## MgLiNaF₄ in Imma
ML-DFT-r2SCAN results
predicted minimum direct energy gap: 7.69 eV

## Ca2ZnIn8 in P4/mmm
ML-DFT-r2SCAN results
solar absorptivity of the opaque material: 19.2 %

## Bi₃Sn₈Te₄S in R3̄m
ML-r2SCAN+rVV10 results
absorptive part ε2 of the complex permittivity for 633 nm light: 41.6

## C₄H₆PtO₆ in P2₁/c
ML-r2SCAN+U+rVV10 results
vibrational free energy F_vib at T = 600 K: 113 meV atom⁻¹